Within ML-r2SCAN+rVV10, ordered Li2Cd0.75Hg0.25Te2 (P-1) is found to have a m_e* (DOS) of 0.39 mₑ.

Sr2NbWO6 (Fm-3m) was studied in ML-r2SCAN+U, where its m_e* (DOS) equals 1.53 mₑ.

Within ML-DFT (r2SCAN), GdSiO (R-3m) is found to have a m_e* (DOS) of 1.92 mₑ.

Within ML-r2SCAN+rVV10, Cs2PtF6 (Fm-3m) is found to have a m_e* (DOS) of 8.8 mₑ.